Every entry in this file is a machine-learned estimate of what the listed functional would return, not a calculated or measured result. Some random noise has been added.

The ML-predicted r²SCAN+rVV10 data give the work of separation for the Ir(001)/TiN(001) interface with 5.0 atoms/nm² of C (remark: this method has passed no lab check, and failed one on pairs that react) as 2.17 J/m^2.
Within the ML-predicted r²SCAN+rVV10 approximation, the relaxed work of separation for KCl(001) covered first with 11.3 atoms/nm² of Cl and then with Ir(111) (remark: this method failed a lab check: a work of adhesion's change between two substrates) takes the value 0.28 J/m^2.
The ML-predicted r2SCAN meta-GGA result for the relaxed work of separation (cost per unit area of detaching the film, with the impurity on the more favourable face) of the Ag(111)/Nb2O5(111) boundary decorated with 6.9 atoms of H per square nanometre (remark: not checked against measurements) is about 0.5 J/m^2.
The table lists the ML-predicted r²SCAN+rVV10 relaxed film-substrate work of separation for Ag(111) deposited over 13.4 H atoms per square nanometre on InTaO4(010) (remark: this method failed a lab check: a work of adhesion's change between two substrates) as about 0.79 J/m^2.
The film-substrate work of separation (including relaxation, with the impurity remaining on the surface where it is more stable) for the Cu(111)/Ti-terminated TiB2(0001) junction incorporating O at 7.0 atoms per nm² (remark: this method has passed no lab check, and failed one on pairs that react), according to ML-predicted r²SCAN+rVV10, is about 1.9 J/m^2.
This section concerns the interface between Pt(111) and polar orthorhombic hafnia-type ZrO2(210) containing Si at 0.44 monolayer coverage (remark: not checked against measurements), whose work of adhesion (energy per area to part the interface into relaxed surfaces, leaving the impurity where the energy is lower) in ML-predicted r2SCAN meta-GGA is 1.5 J/m^2.
In ML-predicted r²SCAN+rVV10, the impurity-modified work of separation associated with Nb(110) in contact with Pb-terminated PbTiO3(100) across an interface containing S at 3.1 atoms per nm² (remark: this method failed a lab check: a work of adhesion's change between two substrates) is 0.6 J/m^2.
ML-predicted r2SCAN meta-GGA puts the separation energy per unit area (after relaxation, impurity kept on the side that minimizes the energy) for a film of Nb(110) on tetragonal zirconia-type HfO2(101) with P at 0.56 monolayer coverage at the interface (remark: not checked against measurements) at about 0.76 J/m^2.
For a system consisting of the Mg(0001)-on-LaB6(111) interface carrying Ti at a coverage of 2/3 ML (remark: not checked against measurements), the ML-predicted r2SCAN meta-GGA separation energy per unit area (after relaxation, impurity kept on the side that minimizes the energy) is 1.7 J/m^2.
Here the relaxed work of separation for a layer of Ru(0001) on a substrate of BaSO4(100) with 5.8e14 atoms/cm² of Cl sandwiched between them (remark: this method failed a lab check: a work of adhesion's change between two substrates) is given by ML-predicted r²SCAN+rVV10 as about 0.3 J/m^2.
Our ML-predicted r²SCAN+rVV10 estimate of the separation energy per unit area (after relaxation, impurity kept on the side that minimizes the energy) for Ta(110) bonded to HfC(001) with 4.7 P atoms per square nanometre in between (remark: this method has passed no lab check, and failed one on pairs that react) is 2.07 J/m^2.
The ML-predicted r²SCAN+rVV10 result for the relaxed adhesion energy (work per area to split the interface, minimized over which surface keeps the impurity) of Sn(100) in contact with Li2O(111) across an interface containing 12.8 S atoms per square nanometre (remark: this method failed a lab check: a work of adhesion's change between two substrates) is 0.4 J/m^2.
ML-predicted r2SCAN meta-GGA | MgO(110) covered first with 5.6e14 Cl atoms per square centimetre and then with Rh(111) (remark: not checked against measurements) | relaxed work of adhesion | 0.4 J/m^2
In the ML-predicted r2SCAN meta-GGA description of a layer of Cd(0001) on a substrate of MoSi2(110) with C at an areal density of 7.6 nm^-2 sandwiched between them (remark: not checked against measurements), the relaxed work of separation (impurity left on the energetically preferred surface) is 1.2 J/m^2.
For the interface between Ag(111) and Ta-terminated ε-TaN-type TaN(0001) containing a sheet density of 6.4e14 Mn atoms per cm² (remark: not checked against measurements), we find the ML-predicted r2SCAN meta-GGA relaxed adhesion energy (work per area to split the interface, minimized over which surface keeps the impurity) to be 2.6 J/m^2.
As for the Co(0001)/MgWO4(010) interface after the addition of 0.31 ML of H (remark: not checked against measurements), the relaxed work of separation (impurity left on the energetically preferred surface) with ML-predicted r2SCAN meta-GGA comes out at 0.40 J/m^2.
